Sn₃Ru₂ (I-42m) by ML-r²SCAN -> ρ(300 K) 136 μΩ-cm